Estimates, from a fitted model

# ML-estimated volume per atom [Å³]; ML-estimated bulk modulus [GPa]; ML-estimated Debye temperature Θ_D [K]; ML-estimated elastic modulus [GPa]; ML-estimated room-temperature thermal conductivity [W/(m K)]
W2MoO8 (Pbam) | 14.21, 110, 366, 156, 5.4
Sm2Tm4Sn4O17 | 12.82, 180, 457, 218, 1.98
SiPbS3 | 23.6, 31, 214, 43.0, 0.93
TmTlS2 | 25.2, 50, 210, 70, 1.33
ordered Hf1.5Zr2.5Ga | 21.2, 100, 256, 118, 13.5
Rb2PtO4I2N4 | 23.1, 15, 147, 18.8, 0.99
K2EuLuAgCl8 | 28.0, 26, 181, 28.2, 0.69
LiGaAu | 16.00, 74, 228, 70, 40.1